formula  space group  functional  electrical resistivity at 300 K [micro-ohm cm]
Ta$_{2}$TiSnB$_{4}$  P$\bar{6}$m2, #187  ML-DFT-r2SCAN  13.4
ZrMgC$_{2}$  Cmcm, #63  ML-DFT-r2SCAN  26.6
Zr$_{7}$AlSn$_{3}$W$_{6}$N$_{20}$  I$\bar{4}$2m, #121  ML-DFT-r2SCAN  49
Li$_{4}$Ga  I4/m, #87  ML-DFT-r2SCAN  15.6